A fitted model's guesses for possibly hypothetical materials.

Calculations on Hf$_{3}$Zr$_{3}$Fe$_{4}$Co$_{6}$Ge$_{7}$ (I-4m2, no. 119) with ML-r2SCAN meta-GGA yield a formation energy of -0.46 eV per atom.
With ML-r²SCAN+rVV10 with HSE06 band edges, we obtain for the MgGa$_{2}$O$_{4}$(001) (spinel structure)/K(110) interface an electron barrier of 0.22 eV.
With ML-r²SCAN+rVV10 with HSE06 band edges, we obtain for I-42d ZnCN2(100) on Pmc21 AlInN2(110) [wurtzite (10-10)] a valence offset (film less substrate) of -0.54 eV.
With ML-r²SCAN with hybrid band edges, we obtain for a WSe$_{2}$ monolayer channel with a Ba$_{0.6}$Hf$_{0.4}$O$_{1.4}$ dielectric (remark: a learned potential made the glass; this method failed a lab check) an electron barrier of 2.87 eV.
With ML-r²SCAN+U, we obtain for NbV$_{2}$Ni$_{6}$As$_{3}$Se$_{7}$O$_{14}$ (P-1, no. 2) (300 K) an isotopically pure lattice thermal conductivity of 2.66 W/(m K).
Calculations on Sn(101)/Bi$_{2}$Te$_{3}$ monolayer with ML-r²SCAN+rVV10 yield a unrelaxed work of separation of 0.41 J/m².
With ML-r²SCAN+rVV10, we obtain for the KCl(001) (rock salt structure)/Pt(111) interface (remark: this method failed a lab check) a work of separation of 0.50 J/m².
With ML-r²SCAN+rVV10, we obtain for a-La$_{0.54}$Li$_{0.31}$Na$_{0.15}$O$_{1.04}$ (remark: a learned potential made the glass) a Young's modulus of 67 GPa.
Calculations on V$_{4}$CP$_{2}$N (P-3m1, no. 164) with ML-DFT-LDA yield a shear modulus of 156 GPa.
Calculations on a-Al$_{0.64}$Si$_{0.36}$O$_{x}$N$_{y}$ (N/(N+O) = 0.4) with an ML model of a learned potential yield a density of 2.89 g/cm³.
Calculations on Cr and Sn on each other's sites in Co2CrSn (Fm-3m) (charge: 0) with ML-r2SCAN meta-GGA yield an energy to exchange two nearby atoms of 1.28 eV.
With ML-r2SCAN meta-GGA, we obtain for Bi$_{2}$ZnZrO$_{6}$ (R3, no. 146) a formation energy of -2.02 eV per atom.
Calculations on Sr$_{3}$FeSn$_{3}$Ge$_{3}$Pt$_{9}$ (P3, no. 143) with ML-r2SCAN meta-GGA yield a plasma frequency of 2.92 eV.
With ML-RPBE, we obtain for the (001) Os$_{2}$VIn surface (P4/mmm, no. 123) an adsorption energy of N by RPBE of 0.08 eV.
Calculations on amorphous Si96Ta4 oxynitride with 14% N with an ML model of a learned potential yield a density of 2.59 g/cm³.
With an ML model of the study of adsorption in HSE06 (starting from r²SCAN's structures), we obtain for the (10-12) Co$_{3}$RhBi$_{4}$ surface (P-3m1, no. 164) an adsorption energy of H by HSE06 of -0.35 eV.